# ML estimates for known or invented materials (not simulated directly)

| Compound | Symmetry | Case | Functional | Remark | Result |
|---|---|---|---|---|---|
| La1 S2 | Pnma | substitutional F impurity at the S site (F_{S}) | ML-HSE06 | further charges may be stable | transition level above valence band (+1/0) 1.16 eV |
| Ir1 Mg6 Ta2 | P-62m | - | ML-r2SCAN | - | plasma frequency 3.52 eV |
| Al2 Ir1 Sc1(010) surface | Cmcm | - | ML-r2SCAN | - | work function 3.23 eV |
| amorphous Ti50Ta31Pb10Si9 oxide | - | - | ML-r²SCAN+rVV10 | a learned potential made the glass | density 5.68 g/cm³ |
| Ac1 Pd1 Si1 | P6_3/mmc | - | ML-r2SCAN | - | shear modulus 26.1 GPa |
| C11H9Cl2NO5 | P-1 | - | ML-r²SCAN, with HSE06's ε∞ | - | static dielectric constant 4.31 |
| Al1 O7 P1 Zn3 | Cm | - | ML-r2SCAN | without LO-TO splitting | highest zone-center phonon 1094 cm-1 |
| Ba3 Ga1 N3 | Cmcm | neutral missing N atom (v_{N}), N-rich | ML-r2SCAN | - | formation energy 0.81 eV |
| two-layer NiTe slab | - | - | ML-r²SCAN+rVV10 | this method failed a lab check | work of separation 0.607 J/m² |
| Au2Pb/ZnO(0001) stack | - | - | ML-r2SCAN | - | interface energy 0.71 J/m² |
| Ni6SbIO12 | R-3 | - | ML-HSE06 | - | estimated band gap 3.04 eV |
| VIr3/InAs(110) stack | - | - | ML-r²SCAN with HSE06 band edges | this method failed a lab check | electron barrier -0.46 eV |
| IrMn3Ti8S16 | R3m | - | ML-HSE06 | - | estimated band gap 0.47 eV |
| K3 Mg2 O6 Ta1(10-1) surface | C2/m | - | ML-r2SCAN | - | ionization potential 3.88 eV |
| Mo(110)/1L-MoSSe (Se side down) junction | - | - | ML-r²SCAN+rVV10 | - | unrelaxed work of separation 1.60 J/m² |
| Cu1 In5 Se8 | C2 | - | ML-r²SCAN+rVV10 | - | shear modulus 18.2 GPa |